Estimates, from a fitted model

# ML-estimated elastic constant C12 [GPa]; ML-estimated enthalpy of formation from the elements [eV/atom]; ML-estimated volume per atom [Å³]
chromium molybdenum boride (Cr<sub>0.62</sub>Mo<sub>0.38</sub>B<sub>2</sub>) (#191) | 126 -0.39 8.0
Cu0.92Au0.08 | 122 -0.02 12.2
Cr-Pt-Pd compound CrPtPd | 153 -0.19 14.3
Mg0.96Mn0.04Se2H2 | 21.8 -0.63 19.5
PC | 63 0.12 11.5
Ba<sub>3</sub>Co<sub>2</sub>Ge<sub>3</sub>O<sub>7</sub> | 64 -2.1 16.4
magnesium gold oxide (MgAu<sub>2</sub>O<sub>4</sub>) | 88 -1.0 11.7
LaMn<sub>2</sub>B<sub>2</sub>C | 85 -0.47 12.1
CaV<sub>6</sub>Zn<sub>7</sub>C<sub>2</sub>O<sub>27</sub> | 65 -2.2 12.5
cobalt germanide (Co<sub>3</sub>Ge) | 141 -0.13 11.4
LiClO<sub>3</sub> | 15.8 -0.78 12.7
Al<sub>4</sub>Zn<sub>4</sub>SO<sub>13</sub> | 93 -2.6 12.1
samarium manganese silver germanide (Sm<sub>2</sub>MnAg<sub>4</sub>Ge<sub>2</sub>) | 60 -0.44 19.8
AgRhF4 | 66 -1.6 13.5
Y0.9Ce0.1 | 27.5 -0.08 33
rubidium thallium chloride (RbTlCl<sub>4</sub>) | 8.9 -1.3 32